Estimates from a network trained on simulations for real and hypothetical materials (not first-principles results):

ML-r2SCAN+rVV10 run on Si0.76Hf0.24O0.8N0.8 glass (remark: a learned potential made the glass) finished: Young's modulus = 150 GPa
ML-DFT-r2SCAN run on non-crystalline Zr78W6Co5B11 (remark: a learned potential made the glass; the modulus is about 15% above a fully relaxed glass's) finished: Young's modulus = 77 GPa
ML-r2SCAN+rVV10 run on Sb62Te26Se12 glass (remark: a learned potential made the glass) finished: Young's modulus = 25.4 GPa
ML-r2SCAN+rVV10 run on amorphous Al50La33Co11B6 oxynitride with 41% N (remark: a learned potential made the glass) finished: Young's modulus = 106 GPa
ML-r2SCAN+rVV10 run on Ge14Sb10Se76 glass (remark: a learned potential made the glass) finished: Young's modulus = 14.5 GPa
ML-r2SCAN+rVV10 run on MgO/P2O5/TiO2-doped SiO2 glass (13.5 mol% MgO, 4.2 mol% P2O5 and 4.2 mol% TiO2) (remark: a learned potential made the glass) finished: Young's modulus = 67 GPa
ML-r2SCAN+rVV10 run on (In2O3)0.429(HfO2)0.386(ZnO)0.186 glass (remark: a learned potential made the glass) finished: Young's modulus = 114 GPa
ML-r2SCAN+rVV10 run on W33Te55Se12 glass (remark: a learned potential made the glass) finished: Young's modulus = 35.6 GPa
ML-r2SCAN+rVV10 run on amorphous Ti86Mo8Sn6 oxide (remark: a learned potential made the glass) finished: Young's modulus = 115 GPa
ML-r2SCAN+rVV10 run on (Al2O3)0.344(Na2O)0.295(HfO2)0.361 glass (remark: a learned potential made the glass) finished: Young's modulus = 90 GPa
ML-DFT-r2SCAN run on Fe73B12N15 glass (remark: a learned potential made the glass; the modulus is about 15% above a fully relaxed glass's) finished: Young's modulus = 165 GPa
ML-r2SCAN+rVV10 run on amorphous Zn68K29Si3 oxide (remark: a learned potential made the glass) finished: Young's modulus = 54 GPa